Estimates for ideal, clean interfaces

compound & functional & remark & work per unit area to separate the interface into two free surfaces [J m-2] \\
\hline
Pm-3m TiIr3(111) on P42/mnm IrO2(101) & ML-estimated r2SCAN+rVV10 & - & 3.67 \\
I4/mmm Mn2Au(103) on I-43d Cu15Si4(110) & ML-estimated r2SCAN+rVV10 & - & 2.72 \\
NiTe$_{2}$(0001) (P-3m1)/In(001) (I4/mmm) stack & ML-estimated r2SCAN+rVV10 & - & 0.71 \\
Tc(10-10) (P6$_{3}$/mmc)/TaRuSb(110) (F-43m) stack & ML-estimated r2SCAN+rVV10 & this method failed a lab check: work of separation & 3.7 \\
Fm-3m VH2(110) on I-43d Bi4Ge3O12(110) & ML-estimated r2SCAN+rVV10 & this method failed a lab check: work of separation & 1.67 \\
Ta$_{2}$Se(001) (P4/nmm)/Dy(10-11) (P6$_{3}$/mmc) stack & ML-estimated r2SCAN+rVV10 & - & 1.62 \\
P213 RuSi(100) on I41/a BaAu2O4(112) & ML-estimated r2SCAN+rVV10 & - & 3.25 \\
GeO$_{2}$(100) (P4$_{2}$/mnm)/BaMg$_{2}$As$_{2}$(10-11) (P-3m1) stack & ML-estimated r2SCAN+rVV10 & - & 0.73 \\
YSi$_{2}$(10-11) (P6/mmm)/ScPt$_{3}$(110) (Pm-3m) stack & ML-estimated r2SCAN+rVV10 & - & 4.1 \\
MgAg(111) (Pm-3m)/MgAl$_{2}$Se$_{4}$(0001) (R-3m) stack & ML-estimated r2SCAN+rVV10 & this method failed a lab check: work of separation & 0.4 \\
ErSb(100) (Fm-3m)/ScPdSb(100) (F-43m) stack & ML-estimated r2SCAN+rVV10 & this method failed a lab check: work of separation & 1.84 \\
PdTe(0001) (P6$_{3}$/mmc)/TaGe$_{2}$(10-11) (P6$_{2}$22) stack & ML-estimated r2SCAN+rVV10 & - & 2.36 \\
Fe$_{3}$Si(111) (Fm-3m)/SrSn(010) (Cmcm) stack & ML-estimated r2SCAN+rVV10 & - & 1.59 \\
P-1 HfZrO4(001) [baddeleyite (001)] on I4/mmm Ca2ZnN2(001) & ML-estimated r2SCAN+rVV10 & - & 1.61 \\
P42/mnm MoO2(101) on Pm-3m SrTl(111) & ML-estimated r2SCAN+rVV10 & - & 1.99 \\
Tm(10-10) (P6$_{3}$/mmc)/CaHBr(001) (P4/nmm) stack & ML-estimated r2SCAN+rVV10 & this method failed a lab check: work of separation & 0.51 \\
SiO$_{2}$(001) (P4$_{1}$2$_{1}$2)/Ge$_{3}$N$_{4}$(10-10) (P31c) stack & ML-estimated r2SCAN+rVV10 & - & 1.86 \\
Ibam SiSe2(100) on C2/m AlNbO4(001) & ML-estimated r2SCAN+rVV10 & - & 0.15 \\
Fe$_{4}$N(111) (Pm-3m)/MnIr(110) (P4/mmm) stack & ML-estimated r2SCAN+rVV10 & - & 4.56 \\
MgO(100) (Fm-3m)/YCuO$_{2}$(11-22) (P6$_{3}$/mmc) stack & ML-estimated r2SCAN+rVV10 & - & 1.1 \\
F-43m InAs(110) on P-4m2 AlInAs2(001) [zincblende (100)] & ML-estimated r2SCAN+rVV10 & - & 0.62 \\
Cmcm SrSn(111) on I4/m Ga2Te5(101) & ML-estimated r2SCAN+rVV10 & this method failed a lab check: work of separation & 1.15 \\
K$_{3}$AuO(100) (Pm-3m)/SrMoO$_{4}$(112) (I4$_{1}$/a) stack & ML-estimated r2SCAN+rVV10 & - & 0.52 \\
CrB$_{4}$(101) (Pnnm)/BeTe(100) (F-43m) stack & ML-estimated r2SCAN+rVV10 & this method failed a lab check: work of separation & 1.57 \\
Pm-3m TbHg(111) on Pm-3m Cu3Au(100) & ML-estimated r2SCAN+rVV10 & - & 2.65 \\
RbSmSe$_{2}$(10-14) (R-3m)/CaS(100) (Fm-3m) stack & ML-estimated r2SCAN+rVV10 & - & 0.47 \\
P-3m1 Li2CeP2(0001) on P63/mmc Li3P(0001) & ML-estimated r2SCAN+rVV10 & - & 1.09 \\
ScAl$_{3}$(111) (Pm-3m)/TaGe$_{2}$(0001) (P6$_{2}$22) stack & ML-estimated r2SCAN+rVV10 & - & 2.97 \\
Ti$_{3}$AlC$_{2}$(0001) (P6$_{3}$/mmc)/Ta$_{2}$C(0001) (P-3m1) stack & ML-estimated r2SCAN+rVV10 & - & 5.36 \\
Pnma SrZnO2(001) on Fd-3m CoCr2O4(111) & ML-estimated r2SCAN+rVV10 & - & 1.76 \\
NbSi$_{2}$(10-11) (P6$_{2}$22)/Ti$_{2}$AlN(0001) (P6$_{3}$/mmc) stack & ML-estimated r2SCAN+rVV10 & - & 4.57 \\
Ar(100) (Fm-3m)/CaSb$_{2}$O$_{6}$(10-12) (P-31m) stack & ML-estimated r2SCAN+rVV10 & - & 0.15 \\